Machine-learning estimates, not calculations

compound, functional, remark, separation work [J/m^2]
hexagonal Cr2AlC(0001) on a cubic NbRuSb(110) substrate, ML-r²SCAN+rVV10, this method failed a lab check: work of separation, 4.09
hexagonal AlB2(10-11) on a cubic Mo3Ga(110) substrate, ML-r²SCAN+rVV10, -, 4.31
hexagonal Be(0001) on a cubic CsPbCl3(100) substrate, ML-r²SCAN+rVV10, this method failed a lab check: work of separation, 0.46
P42/n Hf3Ge(110) on Im-3m Nb(110), ML-r²SCAN+rVV10, -, 4.22
P-3m1 PtSe2(0001) on Pm-3m RuAl(111), ML-r²SCAN+rVV10, -, 2.01
monoclinic CoGe(100) on a monoclinic CuAl(11-2) substrate, ML-r²SCAN+rVV10, -, 3.15
orthorhombic AuSn4(010) on a rhombohedral As(0001) substrate, ML-r²SCAN+rVV10, -, 0.54
hexagonal Hf(10-11) on a hexagonal Sr(10-10) substrate, ML-r²SCAN+rVV10, -, 1.71
pyrite CuS2(110) on an orthorhombic HfSi2(021) substrate, ML-r²SCAN+rVV10, -, 2.14
hexagonal TiB2(10-11) on a CrB-type TaB(010) substrate, ML-r²SCAN+rVV10, -, 4.89
cubic CoGa(110) on a cubic Rb2Te(110) substrate, ML-r²SCAN+rVV10, this method failed a lab check: work of separation, 0.59
cubic TiPtSn(110) on a monoclinic BiSe2(100) substrate, ML-r²SCAN+rVV10, -, 2.24